Surrogate-model predictions for real and hypothetical materials (not first-principles results)

1. HfMn3(111) surface in Pm-3m: ML-DFT (r2SCAN) WF 4.13 eV
2. face-centered cubic Ag(111) surface: ML-BEEF-vdW, on RPBE's structures adsorption energy ΔE_ads of OH calculated with the BEEF-vdW functional 0.55 eV
3. Zr3Fe/amorphous Al2O3 interface: ML-DFT (r2SCAN) (remark: a learned potential made the glass; this method failed a lab check) effective work function 3.64 eV
4. HfNiO3 in Pmc21: ML-DFT (r2SCAN) ε(0) 18.1